Machine-learning estimates, not calculations

Task: estimate the ML-estimated r2SCAN+rVV10 result for the Pt(111)/GaN(11$\bar{2}$0) (wurtzite structure) interface (remark: this method failed its lab check).
Answer: interfacial work of separation 2.26 J m-2